Estimated by a model fitted to DFT

Q: What does ML-estimated r2SCAN+rVV10 give for P63/mcm Sc5Si3(10-10) on Fdd2 Ba3P4(010) (remark: this method failed a lab check: work of separation)?
A: The work of separation W_sep is 1.4 J m-2.

Q: What does ML-estimated r2SCAN+rVV10 give for Te(10-10) (P3121) covered by Nb3Sn(110) (Pm-3n) (remark: this method failed a lab check: work of separation)?
A: The work of separation W_sep is 3.8 J m-2.

Q: What does ML-estimated r2SCAN+rVV10 give for GaP(110) (F-43m) covered by Al(100) (Fm-3m) (remark: this method failed a lab check: work of separation)?
A: The work of separation W_sep is 1.2 J m-2.

Task: estimate the ML-estimated r2SCAN+rVV10 result for Cmcm ScGe2(021) on Fm-3m Au(111).
Answer: work of separation W_sep 2.1 J m-2

Q: What does ML-estimated r2SCAN+rVV10 give for TaB2(10-11) (P6/mmm) covered by Ti3O(0001) (P-31c)?
A: The work of separation W_sep is 4.4 J m-2.

Task: estimate the ML-estimated r2SCAN+rVV10 result for YH2(110) (Fm-3m) covered by InBi(001) (P4/nmm).
Answer: work of separation W_sep 1.2 J m-2

Task: estimate the ML-estimated r2SCAN+rVV10 result for TaB2(0001) (P6/mmm) covered by Cr3C(010) (Pnma).
Answer: work of separation W_sep 6.1 J m-2

Q: What does ML-estimated r2SCAN+rVV10 give for TaRu(110) (P4/mmm) covered by Rh(110) (Fm-3m)?
A: The work of separation W_sep is 5.6 J m-2.